Estimated by a model fitted to DFT

1. yttrium sesquioxide (space group Ia3̄), vanadium hopping between interstitial positions, bixbyite, triply positive: surrogate r2SCAN migration barrier 1.8 eV
2. InGaAs2 (space group P-4m2), F migration by the vacancy mechanism, ordered zinc-blende, on As's site, paired with a vacancy of As, charge -1: estimated r2SCAN migration barrier 2.47 eV
3. yttrium oxide fluoride (space group R3̄m), Sb hopping between interstitial positions, rhombohedral, triply positive: surrogate HSE06 migration barrier 1.97 eV
4. calcium difluoride (space group Fm3̄m), Cr hopping between interstitial positions, fluorite-type, doubly positive: ML-predicted r2SCAN migration barrier 1.8 eV
5. CdTe (space group F-43m), N migration by the interstitial mechanism, zinc-blende, charge -3: estimated r2SCAN migration barrier 1.29 eV
6. titanium(IV) oxide (space group P4₂/mnm), diffusion of the Ni_Ti-v_Ti complex, rutile, doubly positive: ML-r2SCAN migration barrier 2.07 eV
7. BAs (space group F-43m), Ge migration by the interstitial mechanism, zinc-blende, charge 0: ML-predicted HSE06 migration barrier 1.34 eV
8. Al2O3 (space group C2/m), C migration by the interstitial mechanism, θ-phase, charge 0: ML-predicted r2SCAN migration barrier 1.52 eV
9. hafnium(IV) oxide (space group Pca2₁), diffusion of the Si_O-v_O complex, polar orthorhombic, doubly negative: ML-predicted r2SCAN migration barrier 3.1 eV
10. AlAs (space group F-43m), Se migration by the vacancy mechanism, zinc-blende, on As's site, paired with a vacancy of As, charge 0: ML-predicted HSE06 migration barrier 2.69 eV
11. zirconium(IV) oxide (space group P2₁/c), Cl hopping between interstitial positions, monoclinic, triply positive: ML-estimated HSE06 migration barrier 2.48 eV
12. indium gallium zinc oxide (space group P2/m), Co hopping between interstitial positions, ordered crystalline, singly positive: estimated HSE06 migration barrier 0.5 eV
13. germanium(IV) oxide (space group P4₂/mnm), As hopping between interstitial positions, rutile, net charge +5: ML-predicted HSE06 migration barrier 1.31 eV
14. SiC (space group F-43m), S migration by the vacancy mechanism, 3C, on C's site, paired with a vacancy of C, charge -1: estimated r2SCAN migration barrier 3.96 eV
15. zinc telluride (space group F4̄3m), Ga hopping between interstitial positions, zinc-blende, triply positive: surrogate r2SCAN migration barrier 0.99 eV
16. GaSb (space group F-43m), N migration by the interstitial mechanism, zinc-blende, charge -2: ML-predicted r2SCAN migration barrier 1.04 eV
17. disilicon dinitride oxide (space group Cmc2₁), Nb hopping between interstitial positions, orthorhombic, triply positive: ML-predicted HSE06 migration barrier 1.19 eV
18. beryllium monoxide (space group P6₃mc), diffusion of the Cl_O-v_O complex, wurtzite, singly positive: ML-estimated r2SCAN migration barrier 5.11 eV
19. elemental silicon (space group Fd3̄m), diffusion of the Fe_Si-v_Si complex, diamond-cubic, net charge 0: ML-predicted r2SCAN migration barrier 1.36 eV
20. moly disulfide (space group P6₃/mmc), Br hopping between interstitial positions, bulk 2H, triply positive: surrogate r2SCAN migration barrier 1.01 eV
21. ZnO (space group P63mc), Fe migration by the vacancy mechanism, wurtzite, on Zn's site, paired with a vacancy of Zn, charge -3: ML-r2SCAN migration barrier 1.23 eV
22. Ti (space group P63/mmc), Sb migration by the vacancy mechanism, hcp, on Ti's site, paired with a vacancy of Ti: estimated r2SCAN migration barrier 0.71 eV
23. Ir (space group Fm-3m), S migration by the vacancy mechanism, fcc, on Ir's site, paired with a vacancy of Ir: ML-estimated r2SCAN migration barrier 1.7 eV
24. lithium metatantalate (space group R3c), Ge hopping between interstitial positions, rhombohedral, net charge +4: estimated HSE06 migration barrier 2.63 eV